Estimates from a network trained on simulations for materials that may not exist

compound & space group & method & result \\
\hline
ErAu2 on F-terminated diamond(001) & - & ML-r2SCAN & interface energy -2.9 J m⁻² \\
amorphous SiAsS (atomic ratio Si:As:S = 12:42:46) & - & an ML model of a learned potential & volumetric mass density 2.9 g/cc \\
Bi6PbS10 & R-3m & ML-r2SCAN+rVV10 & heat of formation -0.5 eV per atom \\
PbCa2GeTe4 & Cm & ML-G0W0 with spin-orbit coupling & estimated Eg 1.2 eV \\